Throughout this document, values are a machine-learned model's estimates of what the named functional would produce, not calculations or measurements. Some random noise has been added.

The ML-predicted r2SCAN bulk-to-interface transfer energy (dopant energy at the best interface site minus that in the semiconductor) for one Si atom in place of a host Ge atom in the interfacial region of silver/germanium(111) (remark: an idealized interface) is 0.0 eV.
The ML-predicted r2SCAN segregation energy (dopant energy at the best interface site minus that inside the semiconductor) for Hf at an interstitial site in the interfacial region of dinickel silicide/SiGe(110) (remark: an idealized interface) is -2.2 eV.
The ML-predicted r2SCAN value of the dopant segregation energy (best interface site relative to the semiconductor interior, negative if the interface is preferred) for a substitutional Mg atom at the buried interface of scandium-covered silicon(001) (remark: an idealized interface) is about -3.39 eV.
Our ML-predicted r2SCAN estimate of the dopant segregation energy (best interface site relative to the semiconductor interior, negative if the interface is preferred) for an interstitial Ag atom located at the silicon(111)/chromium boundary (remark: an idealized interface) is about -1.9 eV.
Applied to the Ga-on-Ge substitution located at the germanium(001)/nickel monosilicide boundary (remark: an idealized interface), ML-predicted r2SCAN gives the minimum segregation energy (interface minus semiconductor interior, at the most favourable site) as -0.4 eV.
Using ML-predicted r2SCAN, we find that the interfacial dopant segregation energy for a single Bi atom replacing Ge placed at the gallium oxide-on-germanium(001) interface (remark: an idealized interface; a learned potential made the glass) is -0.2 eV.
The ML-predicted r2SCAN data give the energy of segregation (dopant at the optimal interface site minus dopant in the semiconductor) for an extra Sc atom between lattice sites located at the silicon(001)/calcium (fcc) boundary (remark: an idealized interface) as -0.9 eV.
The ML-predicted r2SCAN functional places the segregation energy per atom (most stable interface position minus a position inside the semiconductor) for an extra Zr atom between lattice sites at an interface site in the beryllium/silicon(110) stack (remark: an idealized interface) at -2.8 eV.
What does ML-predicted r2SCAN give for the dopant segregation energy (best interface site relative to the semiconductor interior, negative if the interface is preferred) of Na at an interstitial site at the interface of silicon(001) with an overlayer of zirconium digermanide (remark: an idealized interface)? -1.0 eV.
Here the dopant segregation energy for the Ir₂Si/silicon(111) heterointerface hosting Ge on a host lattice site (remark: an idealized interface) is given by ML-predicted r2SCAN as 0.2 eV.
For Ni at an interstitial site at an interface site in the Ca₅Ge₃/silicon(110) stack (remark: an idealized interface), we find the ML-predicted r2SCAN segregation energy (best interface site versus semiconductor bulk, negative values favour pile-up) to be -1.5 eV.
